Neural-network predictions for known or invented materials:

crystal, symmetry, case, functional, remark, result
amorphous Te0.53Pb0.3Ti0.17O1.7, -, -, ML-r2SCAN with HSE06's shift, a learned potential made the glass; this method failed a lab check, estimated Tauc gap 3.55 eV
TiC, P6_3/mmc, (10-11) slab, ML-r²SCAN, -, surface energy 2.46 J/m²
amorphous Cu0.71Mg0.29, -, -, ML-r²SCAN, a learned potential made the glass; the modulus is about 15% above a fully relaxed glass's, Young's modulus 74 GPa
K2CN4O5, P2_1/c, Ga_N defect, "an ML model of the study of a defect (r2SCAN, against HSE06's band edges, with one trapped carrier's self-interaction removed)", further charges may be stable, "defect's formation energy in mid-gap, under the growth that favours it 2.70 eV"
CaFP3, P21/m, -, ML-r²SCAN, -, energy of formation -1.49 eV per atom
TiMgO3, R-3c, -, ML-r2SCAN and HSE06, -, static permittivity 68
Ca2Pd(PS4)2·2H2O, P-1, (001) surface, ML-r2SCAN+U+rVV10, -, ionization potential 6.26 eV
"amorphous GaTiOxNy (Ga:Ti = 62:38, O:N = 67:33)", -, -, ML-r2SCAN with HSE06's shift, a learned potential made the glass; this method failed a lab check, estimated Tauc gap 3.36 eV
amorphous Al40Si22Mg19Sr19 oxide, -, -, an ML model of a learned potential, -, density 3.11 g/cm³
Ba2DyHf2Zr2AsO14, P3m1, -, ML-r²SCAN, without LO-TO splitting, top optical phonon 809 cm⁻¹
Ti11Mn9B3Pt3C4, R-3m, (0001) slab, ML-r²SCAN, -, surface energy 1.81 J/m²
V2ScSrO7, R3m, "one vanadium and one scandium atom with their lattice sites swapped, charge: 0", ML-r2SCAN+U, -, energy to exchange two nearby atoms 0.77 eV
W, -, Si as a dilute alloying solute, ML-r²SCAN, -, heat of solution from its element 0.53 eV
TaPaAc2Si2O12, Pc, -, ML-r²SCAN, -, mean electron mass 39 electron masses
GeOS, P2_13, "V_O[0] defect, under oxygen-rich conditions", ML-r²SCAN, -, defect formation energy 2.90 eV
AlBaAsO, P6_3mc, at T = 300 K, ML-r²SCAN, -, isotopically pure lattice thermal conductivity 7.4 W/(m K)